Values estimated by a neural network (not simulated directly)

We ran ML-r2SCAN+rVV10 on tungsten(100)/1L zirconium diselenide and found that its unrelaxed W_sep is 2.4 J m-2. When a pair of Nd_Sb and Sb_Nd antisite defects in neodymium iron antimonide (NdFe4Sb12) [Im-3, no. 204] (charge: 0) is calculated with ML-r²SCAN, the ΔE for site exchange of a nearby atom pair is 2.9 eV. We ran ML-r²SCAN on RbK2BO3 [Pmmn] and found that its static ε_r is 7. We ran ML-r²SCAN on NbVGePd8 [P-42m, no. 111] and found that its heat of formation is -0.4 eV atom⁻¹.